Ge$_{35}$Si$_{26}$Sb$_{5}$S$_{19}$Te$_{15}$ glass
functional: an ML model of a learned potential
density (d): 4.03 g/cm³

As$_{20}$Sb$_{7}$S$_{59}$Se$_{14}$ glass
functional: an ML model of a learned potential
density (d): 3.20 g/cm³

96.4SiO$_{2}$-3.6Sc$_{2}$O$_{3}$ glass (mol%)
functional: an ML model of a learned potential
density (d): 2.24 g/cm³

amorphous Si67Y33 oxynitride with 18% N
functional: an ML model of a learned potential
density (d): 3.44 g/cm³

amorphous Si96Mg4 oxide
functional: an ML model of a learned potential
density (d): 2.19 g/cm³

amorphous S74La26 oxide
functional: an ML model of a learned potential
density (d): 3.61 g/cm³

Ge$_{13}$Se$_{87}$ glass
functional: an ML model of a learned potential
density (d): 4.01 g/cm³

amorphous Mg50Al38Sb12 oxide
functional: an ML model of a learned potential
density (d): 3.28 g/cm³

Si$_{18}$Sb$_{11}$Se$_{71}$ glass
functional: an ML model of a learned potential
density (d): 3.88 g/cm³

Ti$_{0.44}$Si$_{0.4}$Mg$_{0.16}$O$_{0.92}$N$_{0.613}$ glass
functional: an ML model of a learned potential
density (d): 3.49 g/cm³

amorphous Si64Y27Ta9 oxide
functional: an ML model of a learned potential
density (d): 3.52 g/cm³

amorphous Si79Sr11Sc10 oxide
functional: an ML model of a learned potential
density (d): 2.58 g/cm³

Sb$_{25}$Ga$_{5}$Te$_{57}$Se$_{13}$ glass
functional: an ML model of a learned potential
density (d): 5.79 g/cm³

amorphous Se22Sb15Te63
functional: an ML model of a learned potential
density (d): 5.69 g/cm³

amorphous Si50Sc25La25 oxide
functional: an ML model of a learned potential
density (d): 3.82 g/cm³

amorphous Si54Sc30La16 oxynitride with 21% N
functional: an ML model of a learned potential
density (d): 3.67 g/cm³

Al$_{0.73}$Si$_{0.27}$O$_{1.379}$N$_{0.17}$ glass
functional: an ML model of a learned potential
density (d): 2.80 g/cm³

amorphous Al59Si41 oxynitride with 12% N
functional: an ML model of a learned potential
density (d): 2.70 g/cm³

Ge$_{23}$Ga$_{21}$S$_{56}$ glass
functional: an ML model of a learned potential
density (d): 3.39 g/cm³

Ge$_{21}$As$_{6}$Sb$_{12}$Se$_{61}$ glass
functional: an ML model of a learned potential
density (d): 4.43 g/cm³

amorphous Si16S6Se78
functional: an ML model of a learned potential
density (d): 3.48 g/cm³

76.4SiO$_{2}$-12.4La$_{2}$O$_{3}$-11.2TiO$_{2}$ glass (mol%)
functional: an ML model of a learned potential
density (d): 3.25 g/cm³

Sb$_{11}$Si$_{4}$S$_{61}$Se$_{24}$ glass
functional: an ML model of a learned potential
density (d): 3.04 g/cm³

amorphous V58Si21Ta21 oxide
functional: an ML model of a learned potential
density (d): 4.15 g/cm³

63.4SrO-24.2Sc$_{2}$O$_{3}$-12.4SiO$_{2}$ glass (mol%)
functional: an ML model of a learned potential
density (d): 4.01 g/cm³

amorphous Al32Si25Y24Mg19 oxide
functional: an ML model of a learned potential
density (d): 3.42 g/cm³

49MgO-47SiO$_{2}$-4TiO$_{2}$ glass (mol%)
functional: an ML model of a learned potential
density (d): 2.65 g/cm³

Al$_{0.59}$Ta$_{0.41}$O$_{1.251}$N$_{0.439}$ glass
functional: an ML model of a learned potential
density (d): 5.51 g/cm³

amorphous Si72Al21Sc7 oxynitride with 26% N
functional: an ML model of a learned potential
density (d): 2.66 g/cm³

73SiO$_{2}$-27SrO glass (mol%)
functional: an ML model of a learned potential
density (d): 2.89 g/cm³

As$_{56}$Ge$_{6}$Se$_{38}$ glass
functional: an ML model of a learned potential
density (d): 4.32 g/cm³

As$_{25}$Ge$_{29}$Se$_{34}$Te$_{12}$ glass
functional: an ML model of a learned potential
density (d): 4.62 g/cm³